compound, symmetry, theory, estimated band-gap energy (incl. SOC) [eV]
KHF2 (potassium hydrogen fluoride), "P21/c, #14", ML-r²SCANh, 8.73
Ca4SiP4, P-43n, ML-HSE06, 1.86
Sn8Cd4SbO4(PO4)7, "P1, #1", ML-r²SCANh, 3.29
Zn5Te4O, "Imm2, #44", ML-HSEsol, 1.10
Li2CeCl8, Amm2, ML-r²SCAN+rVV10, 1.11
In2Au2Zn, I4/mmm, ML-r²SCAN, 0.00
Mo5Cr11, "Pm, #6", ML-r²SCAN, 0.00
Sr2LaInSe5, "Cmc21, #36", ML-r²SCAN+rVV10, 1.55